{"formula": "bilayer Bi2Te2S", "xc": "ML-r2SCAN+rVV10", "remark": "this method failed a lab check", "work of separation [J/m²]": 0.289}
{"formula": "Cu3TaSe4", "sg": "P-43m", "case": "(100) surface", "xc": "an ML model of the study of adsorption in HSE06 (starting from r2SCAN+rVV10's structures)", "adsorption energy of H by HSE06 [eV]": 0.94}
{"formula": "K₃H₅N₅O₆", "sg": "P1̄, No. 2", "xc": "ML-HSE06", "predicted band gap [eV]": 2.98}
{"formula": "Zn₁₀Sn₃O₁₄F₄", "sg": "Pnnm, No. 58", "xc": "ML-r²SCAN", "remark": "without LO-TO splitting", "highest zone-center phonon [cm⁻¹]": 695}